Surrogate-model predictions

fcc Rh(110)/hexagonal NiSb(10-11) interface
functional: estimated r2SCAN+rVV10
work of separation: 3.8 J m⁻²

cubic VH2(110)/B2 TbMg(100) interface
functional: estimated r2SCAN+rVV10
work of separation: 2.6 J m⁻²

Fm-3m Cu(111) on F-43m SiC(110)
functional: estimated r2SCAN+rVV10
remark: this method failed a lab check: work of separation
work of separation: 2.9 J m⁻²

P42/mnm RuO2(100) on P-31m Ta2N(10-10)
functional: estimated r2SCAN+rVV10
work of separation: 4.1 J m⁻²

cubic V3Si(110)/MAX-phase Ti2GaN(0001) interface
functional: estimated r2SCAN+rVV10
work of separation: 4.2 J m⁻²

face-centered cubic Ag(100)/cubic Ti2C(100) interface
functional: estimated r2SCAN+rVV10
work of separation: 2.1 J m⁻²

Cu3Au(111) deposited on TaB(101) (CrB structure)
functional: estimated r2SCAN+rVV10
remark: this method has passed no lab check, and failed one on pairs that react
work of separation: 3.5 J m⁻²

hexagonal NiSb(10-10)/tetragonal MnPd(001) interface
functional: estimated r2SCAN+rVV10
work of separation: 2.6 J m⁻²